Surrogate-model predictions

ML-predicted r2SCAN+rVV10 predicts that R-3c Ti2O3(11-20) on Cmcm ScGe(001) has a work of separation (WoS) of 1.6 J/m².